Values estimated by a neural network for known or invented materials (not simulated directly)

Calculations on KHg(CN)₂Cl·H₂O [Pnma] with ML-r²SCAN+rVV10 yield a valence-band hole effective mass of 2.1 m₀.
Calculations on NaLa₂TaO₆ [P2₁/c] with ML-r2SCAN yield a valence-band hole effective mass of 6 m₀.
Calculations on SrMg₂Zn₂Fe₁₂O₂₄ [C2/c] with ML-r²SCAN+U yield a valence-band hole effective mass of 3.0 m₀.
Calculations on K2Gd2ReTe2Cl20 [C2] with ML-r²SCAN+rVV10 yield a valence-band hole effective mass of 15 m₀.
Calculations on Be6Si3GeO14 [P21] with ML-r2SCAN yield a valence-band hole effective mass of 6 m₀.
With ML-r²SCAN+rVV10, we obtain for Ag₃Bi₂SbSe₆ [C2/m] a valence-band hole effective mass of 0.23 m₀.
With ML-r²SCAN+rVV10, we obtain for Nb₃Tl₂SIBr₅Cl₃ [P4/nmm] a valence-band hole effective mass of 4 m₀.
With ML-r²SCAN+rVV10, we obtain for Li₂CaTiSe₄ [I4̄2m] a valence-band hole effective mass of 1.0 m₀.
Calculations on Li₂Ag₃PuO₆ [C2/m] with ML-r2SCAN yield a valence-band hole effective mass of 1.8 m₀.
Calculations on ErInV2O8 [I-4m2] with ML-r2SCAN yield a valence-band hole effective mass of 4 m₀.
With ML-r²SCAN+U, we obtain for Ba₆Ca₃Ni₄Pd₂O₁₅ [P3c1] a valence-band hole effective mass of 10 m₀.
With ML-r²SCAN+rVV10, we obtain for Cs2Y2UO6 [C2/m] a valence-band hole effective mass of 32 m₀.
Calculations on SrGa₂O(BO₃)₂ [Cm] with ML-r2SCAN yield a valence-band hole effective mass of 9 m₀.
Calculations on PbSrReN₃ [P6₃/mmc] with ML-r2SCAN yield a valence-band hole effective mass of 1.0 m₀.
With ML-r2SCAN, we obtain for PrHf₅BiF₂₆ [P1̄] a valence-band hole effective mass of 15 m₀.
With ML-r²SCAN+rVV10, we obtain for Pb8H12Cl2N4Zn [Pc] a valence-band hole effective mass of 0.9 m₀.
With ML-r2SCAN, we obtain for ZnBe2Te3 [Cc] a valence-band hole effective mass of 0.5 m₀.
Calculations on MgCdZnO₃ [P4/nmm] with ML-r2SCAN yield a valence-band hole effective mass of 1.1 m₀.
With ML-r2SCAN, we obtain for RbVO(As₂O₇) [P2₁/c] a valence-band hole effective mass of 11 m₀.
With ML-r2SCAN, we obtain for Ba2MgSi2O7 [P-421m] a valence-band hole effective mass of 6 m₀.
With ML-r2SCAN, we obtain for Li₂ZnSiO₄ [Pmn2₁] a valence-band hole effective mass of 4 m₀.
With ML-r2SCAN, we obtain for HgCo₁₂O₁₉ [P6₃mc] a valence-band hole effective mass of 14 m₀.
With ML-r2SCAN, we obtain for MgHgPtO4 [Imma] a valence-band hole effective mass of 1.9 m₀.
Calculations on C20H36N4O4V2Ge4 [P-1] with ML-r²SCAN+rVV10 yield a valence-band hole effective mass of 23 m₀.